{"compound": "film of Mo₂N(100) on SrCO₃(101)", "method": "ML-r2SCAN+rVV10 with HSE06 band edges", "remark": "this method failed a lab check", "Ec − EF at the interface [eV]": 1.95}
{"compound": "Ni₃Se₂(101̄1) on V₆Si₅(011)", "method": "ML-r2SCAN+rVV10", "remark": "this method failed a lab check", "W_sep [J/m²]": 2.41}
{"compound": "LiBe2GaSe4", "space_group": "I-4", "system": "Se on Be's site, in the growth that favours it most", "method": "ML-r2SCAN with HSE06 band edges", "remark": "further charges may be stable", "defect formation enthalpy with the Fermi energy at midgap [eV]": 1.89}
{"compound": "Ge₀.₅₃₁₂₅Si₀.₄₆₈₇₅/Sn₀.₀₃₁₂₅Ge₀.₉₆₈₇₅ heterojunction on a (110) Si₀.₈₇₅Sn₀.₁₂₅ substrate", "method": "ML-HSE06 with spin–orbit coupling", "remark": "this method failed a lab check", "band offset CBM(Ge₀.₉₆₈₇₅Sn₀.₀₃₁₂₅) − CBM(Si₀.₄₆₈₇₅Ge₀.₅₃₁₂₅) [eV]": 0.03}
{"compound": "SrF₂(110) on Li₃N(101̄0), lattice match 2", "method": "ML-r2SCAN+rVV10", "remark": "this method failed a lab check", "W_sep [J/m²]": 0.89}
{"compound": "Ca₂AlTaO₆", "space_group": "C2/m", "method": "ML-r2SCAN+U", "predicted band-gap energy [eV]": 4.56}
{"compound": "Y₂TiO₅", "space_group": "Pnma", "system": "F substituting for O (FO), in the growth limit that most favours this defect", "method": "ML-r2SCAN with HSE06 band edges", "remark": "further charges may be stable", "defect formation enthalpy with the Fermi energy at midgap [eV]": -1.20}
{"compound": "Ti3VAl2N2", "space_group": "P3m1", "system": "(10-10) surface", "method": "an ML model of the study of adsorption in HSE06+D4 (starting from r2SCAN's structures)", "E_ads(H) from HSE06+D4 [eV]": -0.83}
{"compound": "non-crystalline In-Ca-O-N (cation ratio In:Ca = 72:28, N/(N+O) = 0.24)", "method": "ML-DFT (r2SCAN)", "remark": "a learned potential made the glass", "static relative permittivity εr": 16.5}
{"compound": "ZnSiN₂ (310)", "space_group": "Cmc2₁", "system": "from the bulk band edges", "method": "ML-DFT (r2SCAN)", "IP [eV]": 6.39}
{"compound": "FeRh₂Pt (110)", "space_group": "P4/mmm", "method": "ML-DFT (r2SCAN)", "surface formation energy [J/m²]": 2.38}
{"compound": "Ca3HfTi2N6", "space_group": "Pnma", "system": "neutral N vacancy, N-rich", "method": "ML-DFT (r2SCAN)", "formation energy [eV]": 3.15}